Surrogate-model predictions

formula	symmetry	system	theory	result
zinc-blende GaAs	F-43m	O interstitial next to the In-on-Ga substitution	surrogate HSE06	binding energy (positive if they attract) (between neutral defects) -0.05 eV
4H-SiC	-	B on C's site next to Te on C's site	ML-HSE06	association energy for B_C(-1) + Te_C(+2) → B_C–Te_C(+1) 1.1 eV
quartz (SiO2)	P3221	P at a site normally held by O with a single Cu interstitial as its nearest neighbour	estimated HSE06	binding energy (positive if they attract) (P_O(-1) + Cu_i(-1) → P_O–Cu_i(-2)) 0.24 eV
zinc-blende GaP	F-43m	complex of substitutional fluorine on the phosphorus sublattice and lutetium substituting for gallium	ML-estimated HSE06	stabilization energy of the pair in F_P(+2) + Lu_Ga(0) → F_P–Lu_Ga(+2) 0.81 eV
rock-salt MgO	-	complex of an Y_Mg substitution and an extra, interstitial Cl atom	ML-estimated HSE06	energy released by the reaction Y_Mg(+1) + Cl_i(+1) → Y_Mg–Cl_i(+2) -0.27 eV
HfO2	Pca21	Ni on Hf's site next to interstitial Co	ML-HSE06	binding energy of the complex formed via Ni_Hf(0) + Co_i(+3) → Ni_Hf–Co_i(+3) 0.97 eV
diamond	-	S replacing a C atom next to interstitial Na	ML-estimated HSE06	binding energy (positive if they attract) (S_C(-1) + Na_i(+1) → S_C–Na_i(0)) 2.54 eV
zinc-blende ZnS	F-43m	In on Zn's site next to interstitial Li	ML-predicted HSE06	binding energy for E_F pinned at the valence band's top -0.37 eV
θ-Al2O3	C2/m	interstitial C in the first coordination shell of Si substituting for Al	ML-predicted HSE06	energy released by the reaction Si_Al(+1) + C_i(+2) → Si_Al–C_i(+3) -0.86 eV
wurtzite AlN	-	nearest-neighbor pair of Y at an Al site and a Na_Al substitution	ML-predicted HSE06	binding energy of the +2 complex 0.17 eV
CuAu-I ordered InGaAs2	P-4m2	nearest-neighbor pair of Zr at a Ga site and a Ge_Ga substitution, an ordered alloy	ML-HSE06	stabilization energy of the pair in Ge_Ga(+1) + Zr_Ga(+1) → Ge_Ga–Zr_Ga(+2) -0.26 eV
silicon	-	S_Si substitution next to an extra, interstitial Ni atom	ML-HSE06	binding energy associated with S_Si(0) + Ni_i(0) → S_Si–Ni_i(0) 0.43 eV
wurtzite GaN	P63mc	complex of Li at a Ga site and a vacant Ga site	ML-estimated HSE06	binding energy when E_F lies at the conduction band's bottom -2.25 eV
tetragonal SrTiO3	I4/mcm	Ge_Sr-Cu_i complex	surrogate HSE06	equilibrium binding energy at mid-gap 0.54 eV
β-Ga2O3	-	hafnium in place of one gallium atom paired with a lithium interstitial	surrogate HSE06	binding energy (positive if they attract) (between neutral defects) -0.39 eV
Hf0.5Zr0.5O2 in hafnia's polar orthorhombic form, with Hf and Zr in alternate (001) planes	-	Ca atom occupying a Zr site paired with Ti replacing a Zr atom	ML-HSE06	fixed-charge binding energy (q = -2) 0.23 eV
bixbyite In2O3	Ia-3	Sb_In substitutional defect next to Cu at an interstitial site	ML-HSE06	pair binding energy at total charge +1 -0.25 eV
wurtzite ZnO	P63mc	Mo on Zn's site next to Sn on Zn's site	estimated HSE06	binding energy of the complex formed via Mo_Zn(+3) + Sn_Zn(+2) → Mo_Zn–Sn_Zn(+5) -2.23 eV
cubic Y2O3	-	substitutional As on the O site in the first coordination shell of Si on the Y sublattice	surrogate HSE06	binding energy evaluated at mid-gap 1.89 eV
sinoite (Si2N2O)	-	B replacing a Si atom paired with Y at a Si site	ML-predicted HSE06	fixed-charge binding energy for B_Si(-1) + Y_Si(0) → B_Si–Y_Si(-1) 1.02 eV
diamond-cubic Ge	-	interstitial Ni atom with one O atom in place of a host Ge atom as its nearest neighbour	estimated HSE06	neutral binding energy 0.84 eV
monoclinic ZrO2	-	Nb atom occupying a Zr site beside Cl substituting for O	ML-estimated HSE06	binding energy evaluated at the conduction band's bottom 0.53 eV
HfSiO4	I41/amd	complex of substitutional C on the Hf site and Hf substituting for Si at nearest-neighbour separation	estimated HSE06	neutral binding energy 1.4 eV
β-Si3N4	-	nearest-neighbour configuration of one S atom in place of a host N atom and the P_Si substitutional defect	ML-estimated HSE06	association energy for P_Si(+1) + S_N(+1) → P_Si–S_N(+2) -0.58 eV
cubic InP	F-43m	sulfur substituting for phosphorus beside germanium on the indium site	ML-predicted HSE06	pair binding energy for a Fermi level at the conduction band's bottom -0.26 eV
quartz-type GeO2	-	lanthanum in place of one germanium atom next to titanium replacing a germanium atom	estimated HSE06	binding energy (positive if they attract) (Fermi level at the host's own trapped hole's level) 0.4 eV
BN	F-43m	Al_B substitution next to a sulfur atom occupying a nitrogen site	estimated HSE06	charge-neutral pair binding energy -0.63 eV
InGaZnO4	P2/m	1NN complex of one Al atom in place of a host Zn atom with S occupying one O site, an ordered alloy	ML-predicted HSE06	binding energy (positive if they attract) (between neutral defects) -0.15 eV